Estimates, from a fitted model

compound | ML-estimated enthalpy of formation [eV atom⁻¹]
FeGaNp: -0.31
MgTh$_6$: -0.05
TlU: -0.03
NiU [#62]: -0.21